Estimates, from a fitted model

Columns: ML-estimated lattice thermal conductivity [W/(m K)]; ML-estimated temperature of fusion [K]
S6SrBi2, 1.24 1025
Ca3Al, 1.79 1024
Ta5.5Cu3.5P4, 5.7 1824
TbKSiS4 (P21), 1.31 1341
Sb2TeI, 0.76 756
RuGe0.25Sb2Te0.75, 1.55 1217
Ba0.376Yb0.564Sb12.07Fe4, 1.28 1154
CuAs2, 2.28 863
La1.49Ca1.51Te4, 1.31 1590
MnMg2Bi2, 2.11 925
Nb0.85CoSb0.8As0.2, 4.07 1631
HoGa2Os, 3.90 1654
Ca5Ga2Sb6, 1.20 1291
Bi2SeBr, 0.77 753
TiSO (P-3m1), 3.92 1527
CrTe2Cu, 1.30 1161
InAg0.7Cu0.3Te2, 1.48 1003
Fe4Pr0.675Sb12Y0.225, 1.18 1197
LaAgSe2 (P21/c), 0.77 1551
Nb0.51Ti0.34CoSb, 4.70 1618
La0.91Fe3.92Ru0.08Sb11.97, 1.47 1220
ZrPt0.8Ir0.2Sb, 2.73 1840
La0.801Ba0.089Fe4Sb12.02, 1.48 1221
BaTaVTeS4, 1.31 1466
LaRe2C9O9, 3.28 992
Cu2Nb3S4, 4.36 1487
GeBi3GdTe7, 0.55 966
Sr0.0282Ba0.9118Mn4Sb12.07 (Im-3), 1.29 1067
As0.4CaCd2Sb1.6, 1.11 1163